formula	space group	method	wavelength (dip in reflectance) [nm]
In₃Pd₁₂Mg	P4/mmm	ML-r2SCAN	570
ZrMgP	P4/nmm	ML-r2SCAN	562
Ag₂As	P3̄	ML-r2SCAN	510
ZnInCu2Ir2Pd2	C2/c	ML-r2SCAN	515
Nb12In3Si	Pmmm	ML-r2SCAN	474
Au₇Ag₄Pd	P1̄	ML-r2SCAN	452
GaZn₆CuBa₂	R3̄m	ML-r2SCAN	582
PrAgGa	P-6m2	ML-r2SCAN	469
VZr₇N₈	Fm3̄m	ML-r2SCAN	434
AlPtY	P6̄2m	ML-r2SCAN	519
HfPd2Ru	Pmmn	ML-r2SCAN	513
InMgZr₆	P4/mmm	ML-r2SCAN	472
Pt₇Ni₅CoZn₃Ba	P2₁/m	ML-r2SCAN	503
SiTc₃Bi₆P₂Pd₄	P3̄m1	ML-r2SCAN	534
La₄P	Pm3̄m	ML-r2SCAN+rVV10	483
V₂CAs₂	R3̄m	ML-r2SCAN	493